{"compound": "Ti0.84Al0.16O1.92 glass", "method": "ML-r²SCAN+rVV10", "remark": "a learned potential made the glass", "density [g/cm³]": 3.8}
{"compound": "Hf3Rh5 deposited on SiGe(100)", "method": "ML-r2SCAN", "interface energy [J/m²]": 0.4}
{"compound": "VB on Si(001)", "method": "ML-r2SCAN", "interface energy [J/m²]": 2.1}
{"compound": "Ca3Pr12S8I2N8", "space_group": "P21/c, No. 14", "method": "ML-r2SCAN", "hole mass [m_e]": 2.3}
{"compound": "Y2V2Si3O12", "space_group": "I-42d, No. 122", "method": "ML-r²SCAN+U", "bulk modulus [GPa]": 166}
{"compound": "Au(100)–single-layer PbI2 interface", "method": "ML-r²SCAN+rVV10", "unrelaxed work of separation [J/m²]": 0.4}
{"compound": "KTaO3–Ca0.5Pb0.5Hf0.75Ti0.25O3 heterointerface on a (001) KTa0.25Nb0.75O3 substrate", "method": "an ML model of a dielectric-dependent hybrid + spin-orbit coupling", "remark": "this method failed a lab check", "electron barrier from the first layer into the second [eV]": 0.8}
{"compound": "tetragonal LaOF(101)/monoclinic Bi2Se3O10(100) heterojunction", "method": "ML-r²SCAN+rVV10 with HSE06 band edges", "valence offset (film less substrate) [eV]": 0.9}
{"compound": "TiMnRu2", "space_group": "P4/mmm", "method": "ML-r2SCAN", "plasma frequency [eV]": 4.6}
{"compound": "CuMnInTe3", "space_group": "Cm, No. 8", "method": "ML-r²SCAN+rVV10", "hole mass [m_e]": 0.7}
{"compound": "Mg2NiOs5B2", "space_group": "P4/mbm, No. 127", "method": "ML-r2SCAN", "predicted band gap [eV]": 0.0}
{"compound": "monolayer PdSe2 on Ca2N", "method": "ML-r²SCAN+rVV10 with HSE06 band edges", "remark": "this method failed a lab check", "electron barrier [eV]": 0.9}
{"compound": "Y3Pd4Zn7", "space_group": "C2/m", "system": "(112) surface", "method": "ML-r2SCAN", "surface energy [J/m²]": 1.2}
{"compound": "Mg2NbN2", "space_group": "P-3m1", "method": "ML-r²SCAN+rVV10", "energy of formation [eV per atom]": -1.0}
{"compound": "amorphous Hf52Te18Zr16Sc14 oxide", "method": "ML-r²SCAN+rVV10", "remark": "a learned potential made the glass", "Young's modulus [GPa]": 116}
{"compound": "(100)-oriented ZnGaAlSe4 surface", "space_group": "P4/nbm, No. 125", "method": "ML-r²SCAN+rVV10", "ionization potential [eV]": 6.2}
{"compound": "(001)-oriented MgNp2O4 surface", "space_group": "P-1, No. 2", "method": "ML-r2SCAN", "ionization potential [eV]": 2.6}
{"compound": "Cs2Rb4Na3Tl3Cl12", "space_group": "C2/m, No. 12", "method": "ML-r²SCAN+rVV10", "hole mass [m_e]": 4}
{"compound": "Be5In10Co4Rh", "space_group": "I-42m, No. 121", "method": "ML-r²SCAN, quasi-harmonic to first order", "mean linear thermal expansion at 300 K by r2SCAN [10⁻⁶/K]": 13}
{"compound": "Sr3HfZr2O9", "space_group": "P-3m1", "system": "at 300 K", "method": "ML-r2SCAN", "isotopically pure lattice thermal conductivity [W/(m K)]": 2.9}
{"compound": "Cs4CoTiO6", "space_group": "C2/m", "method": "ML-r²SCAN+U", "hole mass [m_e]": 15}
{"compound": "MgNb4Bi2F32", "space_group": "C2, No. 5", "method": "ML-r²SCAN and r²SCAN+rVV10", "electronic permittivity": 2.4}
{"compound": "Ga(010)/Hf-terminated orthorhombic perovskite-structured SrHfO3(101)", "method": "ML-r²SCAN+rVV10 with HSE06 band edges", "electron barrier [eV]": 2.4}
{"compound": "Sr2GaRuO6", "space_group": "I4/m", "system": "(101) surface", "method": "an ML model of the study of adsorption in HSE06+D4 (starting from r²SCAN+rVV10's structures)", "adsorption energy of S by HSE06+D4 [eV]": -0.3}
{"compound": "Rb2YPuS4", "space_group": "P21/m, No. 11", "system": "temperature: 300", "method": "ML-r2SCAN", "mean lattice thermal conductivity with one isotope of each element at 300 K by the Boltzmann equation in r2SCAN [W/(m K)]": 2.6}
{"compound": "Y2Au deposited on GaAs(110)", "method": "ML-r2SCAN", "interface energy [J/m²]": -1.4}
{"compound": "ScNiSi deposited on GaAs(100)", "method": "ML-r2SCAN", "interface energy [J/m²]": 0.3}
{"compound": "CuMn2O4", "space_group": "I41/amd", "system": "Mn and Cu on each other's sites, charge: 0", "method": "ML-r²SCAN+U", "energy to exchange two nearby atoms [eV]": 0.6}
{"compound": "ZnTe0.3125Se0.6875–AlAs heterointerface on a (001) GaP substrate", "method": "ML-HSE06 + spin-orbit coupling", "remark": "this method failed a lab check", "electron barrier from the first layer into the second [eV]": -0.3}
{"compound": "Y0.4Si0.34Al0.26O1.67 glass", "method": "ML-r2SCAN", "remark": "a learned potential made the glass", "formation energy [eV/atom]": -3.3}
{"compound": "amorphous Al64As36 oxide", "method": "ML-HSE06", "remark": "a learned potential made the glass", "predicted gap with tail states [eV]": 4.9}
{"compound": "Ga5Cr3O12", "space_group": "P21/m, No. 11", "method": "ML-HSE06", "electronic permittivity": 4.0}